the Pd$_{2}$B–Si(001) interface, with Cl segregation was studied in ML-r2SCAN with HSE06 band edges (remark: this method failed a lab check), where its electron injection barrier equals 0.53 eV.

BaMgSb$_{2}$ in Pnma was studied in ML-r2SCAN+rVV10, where its formation energy from the elements equals -0.90 eV/atom.

the Al-terminated LiAlO$_{2}$(101) (γ-LiAlO2 structure)/Pd(001) interface was studied in ML-r2SCAN+rVV10 with HSE06 band edges, where its electron injection barrier equals 3.73 eV.

Within ML-r2SCAN+rVV10, Zn$_{2}$SnO$_{4}$ (111) in Pbam is found to have an E$_{vac}$ − E$_{VBM}$ of 6.42 eV.